Estimated by a model fitted to DFT

P_La–V_La pair with charge -1 in La2O3 (P-3m1) (hexagonal) was studied in ML-r2SCAN, where its long-range migration barrier equals 2.37 eV.